* Ta5Sr2O8 (#62), (100) face: ML-r2SCAN+rVV10 surface energy 1.54 J/m²
* MoTaLu2C4 (#194), (10-10) face: ML-DFT-r2SCAN surface energy 2.02 J/m²
* HgBe4I10 (I-4), (102) surface: ML-DFT-r2SCAN surface energy 0.09 J/m²
* K6Ge2ZrO2F10 (#139), (001) face: ML-r2SCAN+U+rVV10 surface energy 0.24 J/m²
* Cu2CTe3 (#1), (10-1) face: ML-DFT-PBEsol surface energy 0.23 J/m²
* GaAg3La4 (#6), (001) face: ML-DFT-r2SCAN surface energy 0.85 J/m²
* Mg5Pd5Sb (P3m1), (10-10) surface: ML-r2SCAN+rVV10 surface energy 1.22 J/m²
* Zn2TeO5 (#33), (010) face: ML-DFT-r2SCAN surface energy 0.95 J/m²